Surrogate-model predictions

tetragonal zirconium dioxide, Fe interstitial migration, 3+ charge state | ML-predicted r²SCAN | migration barrier 2.21 eV
o-hafnia in Pca2₁, complex formed by a Se-on-O substitution and a F-on-O substitution (SeO–FO) | ML-predicted HSE | binding energy (positive if they attract) (Fermi level at mid-gap) 0.25 eV